Ir₄CuZnSc₅Sr (P3m1) by ML-r2SCAN => K/μ 2.65
CsCrTeF2 (P4/mmm) by ML-r2SCAN => K/μ 1.69
AuTi₃H₃ (Pm3̄n) by ML-r2SCAN => K/μ 1.96
BiNi₄Ca₂P₃ (P4̄m2) by ML-r2SCAN => K/μ 2.71
Zn₅SrBa (Pnma) by ML-r2SCAN => K/μ 2.10
Eu2MoO6 (I41/acd) by ML-r2SCAN => K/μ 2.35
Ta₄ZrLa₃CaGe₃ (I422) by ML-r2SCAN => K/μ 2.05
Y₂SeS (R3̄m) by ML-r2SCAN+rVV10 => K/μ 2.00
Pt₅TiSb (P4/mmm) by ML-r2SCAN => K/μ 3.38
Zn15In4Pt4Rh3 (I4/mmm) by ML-r2SCAN => K/μ 2.79
Al10Ir6C (I4/mmm) by ML-r2SCAN => K/μ 1.93
PdNiLaSbS (Pma2) by ML-r2SCAN => K/μ 2.58
SnInLu (Cmcm) by ML-r2SCAN => K/μ 1.89
Ga₈Cr₄Y (I4/mmm) by ML-r2SCAN => K/μ 1.41
ZnRh₄Y₂Si₃ (P4̄m2) by ML-r2SCAN => K/μ 3.75
CaSO₄ (Cmcm) by ML-r2SCAN => K/μ 2.01
CuBiCaS₃ (Pnma) by ML-r2SCAN => K/μ 1.90
La₂SCl₄ (P4₂/mnm) by ML-r2SCAN => K/μ 2.56
HfRh3B2 (P6/mmm) by ML-r2SCAN => K/μ 2.04
AgAl₂Tb₂ (P4/mbm) by ML-r2SCAN => K/μ 1.91
GaPdIrSc (F4̄3m) by ML-r2SCAN => K/μ 6.33
Cr₅Nb₂Sc₂Te₈Se₄ (R3̄m) by ML-r2SCAN+rVV10 => K/μ 1.76
HfYCuO₄ (Imma) by ML-r2SCAN => K/μ 2.77
Zn₆Ir₅ (Cmmm) by ML-r2SCAN => K/μ 2.74
Eu2MgH6 (P4mm) by ML-r2SCAN => K/μ 1.37
In₃Rh₂Te (Fmm2) by ML-r2SCAN => K/μ 2.51
Ir₅Rh₆Ni (Pm3̄m) by ML-r2SCAN => K/μ 1.70
InRu₅V₄ (P4/mmm) by ML-r2SCAN => K/μ 2.38
Sc₂Gd₃La₃Po₁₂ (R3) by ML-r2SCAN => K/μ 2.29
Na₆Si₂OS₆ (P2₁/c) by ML-r2SCAN+rVV10 => K/μ 1.81
ScAlTe3Cl (P-3m1) by ML-r2SCAN+rVV10 => K/μ 2.16
Ca3Se2S (Cc) by ML-r2SCAN => K/μ 3.05